compound	space group	theory	√⟨v_F²⟩ [×10⁵ m/s]
Ba6SrCa2	Fmmm	ML-r²SCAN	2.7
Zr6InGe	P4/mmm	ML-r²SCAN	3.4